Surrogate-model predictions

When the Cd_Si–Na_i center in α-quartz silica is calculated with estimated HSE, the Eb for neutral defects (positive = bound) is 7.3 eV.
We ran estimated HSE on the Sc_Ge–Sr_Ge center in tetragonal germania and found that its Eb for (Sc_Ge-Sr_Ge)^•• formed from Sc_Ge^× + Sr_Ge^•• (positive = bound) is 0.98 eV.
When In on Si's site next to a vacancy of C in 4H-SiC in P63mc is calculated with ML-HSE, the Eb for (In_Si-V_C)^× formed from In_Si′ + V_C^• (positive = bound) is 2.35 eV.
We ran surrogate HSE on the C_O–Mg_Si center in sinoite (disilicon dinitride oxide) and found that its Eb for (C_O-Mg_Si)′ formed from C_O^× + Mg_Si′ (positive = bound) is 1.1 eV.
We ran ML-HSE on the B_Ce–Cl_i center in cubic cerium dioxide and found that its Eb for (B_Ce-Cl_i)^••• formed from B_Ce^•• + Cl_i^• (positive = bound) is 1.57 eV.
When the Cl_P–In_i center in zincblende indium phosphide in #216 is calculated with ML-HSE, the Eb for (Cl_P-In_i)^••• formed from Cl_P^•• + In_i^• (positive = bound) is -0.3 eV.
When the C_N–Ta_Ga center in wurtzite gallium nitride in #186 is calculated with ML-predicted HSE, the Eb for (C_N-Ta_Ga)^× formed from C_N′ + Ta_Ga^• (positive = bound) is 0.79 eV.
We ran ML-estimated HSE on a substitutional boron impurity at the zinc site adjacent to a substitutional copper impurity at the zinc site in zinc oxide and found that its Eb for (B_Zn-Cu_Zn)^• formed from B_Zn^• + Cu_Zn^× (positive = bound) is 0.23 eV.
When the Ba_In–Mg_In center in CuAu-I ordered GaInAs2 (chemically ordered alloy) is calculated with surrogate HSE, the Eb for (Ba_In-Mg_In)^× formed from Ba_In^• + Mg_In′ (positive = bound) is 0.39 eV.
We ran ML-predicted HSE on the S_Se–Cl_i center in 2H-tungsten diselenide and found that its Eb for neutral defects (positive = bound) is 0.24 eV.
When the Ta_Y–H_i center in cubic yttria in #206 is calculated with ML-HSE, the Eb for (Ta_Y-H_i)^••• formed from Ta_Y^•• + H_i^• (positive = bound) is -0.25 eV.
When Ga on Ge's site next to interstitial Cl in diamond-cubic Ge in Fd-3m is calculated with estimated HSE, the Eb for (Ga_Ge-Cl_i)^× formed from Ga_Ge′ + Cl_i^• (positive = bound) is 0.68 eV.
When Nb on Hf's site next to interstitial H in HfO2 in Pca21 is calculated with ML-HSE, the Eb for EF = Ev + Eg/2 (positive = bound) is -0.06 eV.
When the F_As–S_As center in cubic boron arsenide is calculated with ML-predicted HSE, the Eb for neutral defects (positive = bound) is 1.62 eV.
When the Al_Hf–V_Hf center in HfZrO4 (HZO) in #7 (chemically ordered alloy) is calculated with surrogate HSE, the Eb for (Al_Hf-V_Hf)^× formed from Al_Hf^× + V_Hf^× (positive = bound) is 1.15 eV.
When the Ta_Sc–Zr_Sc center in cubic scandia is calculated with ML-predicted HSE, the Eb for (Ta_Sc-Zr_Sc)^••• formed from Ta_Sc^•• + Zr_Sc^• (positive = bound) is -0.36 eV.
When the P_Al–Zr_Al center in alpha-aluminum oxide in #167 is calculated with ML-estimated HSE, the Eb for (P_Al-Zr_Al)′′′′′ formed from P_Al′′′′ + Zr_Al′ (positive = bound) is 1.99 eV.
When the Ga_Al–Lu_Al center in w-aluminum nitride is calculated with ML-estimated HSE, the Eb for (Ga_Al-Lu_Al)^× formed from Ga_Al^× + Lu_Al^× (positive = bound) is -0.02 eV.
When the C_N–Zr_Si center in beta-silicon nitride in #176 is calculated with estimated HSE, the Eb for neutral defects (positive = bound) is -0.44 eV.
We ran ML-predicted HSE on C on La's site next to Se on O's site in hexagonal La2O3 in P-3m1 and found that its Eb for (C_La-Se_O)′′′′ formed from C_La′′′′ + Se_O^× (positive = bound) is 1.74 eV.
We ran ML-estimated HSE on the Na_Mg–Zr_Mg center in B1 magnesium oxide and found that its Eb for (Na_Mg-Zr_Mg)^• formed from Na_Mg′ + Zr_Mg^•• (positive = bound) is 0.9 eV.
We ran estimated HSE on the Mo_In–Ti_In center in bixbyite indium(III) oxide in #206 and found that its Eb for (Mo_In-Ti_In)^••• formed from Mo_In^•• + Ti_In^• (positive = bound) is -0.54 eV.
When P on Cd's site next to interstitial C in zinc-blende CdTe in F-43m is calculated with estimated HSE, the Eb for p-type limit, EF = Ev (positive = bound) is 0 eV.
When Br on O's site next to Y on Ga's site in β-Ga2O3 in C2/m is calculated with ML-HSE, the Eb for neutral defects (positive = bound) is -0.15 eV.